Machine-learning estimates, not calculations

- ferroelectric orthorhombic HfO2, nearest-neighbour configuration of a single Si atom replacing Hf and Be on the Hf sublattice: ML-HSE06 (remark: shallow levels aren't counted) transition level below conduction band (-2/-4) 0.74 eV